## PaB₂C [R3̄m]
ML-DFT-r2SCAN results
estimated band gap: 0.0 eV

## amorphous Mg32Hf60Se8
ML-DFT-r2SCAN results
remark: a learned potential made the glass
static dielectric constant: 17

## a-ZnO–In₂O₃–WO₃–ZrO₂ (52 mol% ZnO, 15.6 mol% In₂O₃, 17.3 mol% WO₃, 15 mol% ZrO₂)
ML-DFT-r2SCAN results
remark: a learned potential made the glass
static dielectric constant: 17

## Zn₅N₃ [P6₃/mmc], neutral nitrogen vacancy (VN), N-rich
ML-DFT-r2SCAN results
defect formation energy: -0.2 eV

## Mn2AlGaS4 [R-3m]
ML-DFT-r2SCAN results
estimated band gap: 0.6 eV

## NiAlCrO₄ [Imma]
ML-r2SCAN+U and HSE06 results
static permittivity: 9

## Ca16MnSi7O32 [P1], at 300 K
ML-DFT-r2SCAN results
isotopically pure lattice thermal conductivity: 1.8 W/(m K)

## BaZrSe₃ (barium zirconium selenide) [Pnma]
ML-DFT-r2SCAN results
energy of formation: -1.9 eV/atom

## Al5Ga5Sb4 [R-3]
ML-DFT-r2SCAN results
plasma frequency: 3.7 eV

## Eu3Ni2Zn2P4 [P-3m1]
ML-DFT-r2SCAN results
bulk modulus: 84 GPa

## TlMn₂GaTe₄ [Ima2]
ML-r2SCAN+rVV10 results
energy of formation: -0.5 eV/atom

## a-Al₂O₃ with a Cu₃Lu metal gate
ML-DFT-r2SCAN results
remark: a learned potential made the glass; this method failed a lab check
effective work function: 3.6 eV